Values estimated by a neural network for materials that may not exist (not calculations)

At the ML-r2SCAN level, AgCa2Ga in P4/mmm shows a plasmonic FOM (−Re ε/Im ε) at 633 nm of 1.12.